Crystal & Method & Remark & E$_{c}$ − E$_{F}$ at the interface [eV] \\
\hline
Ga$_{2}$AsP(001) contacted by Ta$_{2}$AlC & ML-r2SCAN with HSE06 band edges & this method failed a lab check & 0.81 \\